Estimates only: a machine-learned model predicted what each named method would give, and no value below is a calculation or measurement. Some random noise has been added.

Evaluating the best-site segregation energy (interface minus semiconductor interior) for the Ga-on-Si substitution in the interfacial region of TiB/Si(110) (remark: an idealized interface) with ML-estimated r2SCAN gives -1.51 eV.
For the minimum segregation energy (interface minus semiconductor interior, at the most favourable site) for one Al atom in place of a host Si atom at the LaCu2/Si(111) interface (remark: an idealized interface), the ML-estimated r2SCAN value is about -1.04 eV.
The ML-estimated r2SCAN result for the interfacial segregation energy of interstitial Co in the interfacial region of PtGe2 (CaCl2 type)/Si(110) (remark: an idealized interface) is -1.49 eV.
For a substitutional Bi atom at an interface site in the YH2/Si(001) stack (remark: an idealized interface), the segregation energy (negative when the best interface site is more stable than a site inside the semiconductor) expected from ML-estimated r2SCAN is about -1.36 eV.
The table lists the ML-estimated r2SCAN segregation energy per dopant atom for the Ru/Ge(110) interface with an interstitial Li atom (remark: an idealized interface) as -0.6 eV.
ML-estimated r2SCAN | the S_Si substitutional defect at the amorphous Al2Ti2O7/Si(001) interface (remark: an idealized interface; a learned potential made the glass) | dopant segregation energy (positive if the dopant prefers the semiconductor interior to every interface site) | -1.28 eV
Question: For ScPt3 on Si(001) with the N_Si substitutional defect at the interface (remark: an idealized interface), what is the solute segregation energy (energy with the dopant at its preferred interface site less that with it in the semiconductor) in ML-estimated r2SCAN? Answer: about -1.5 eV.
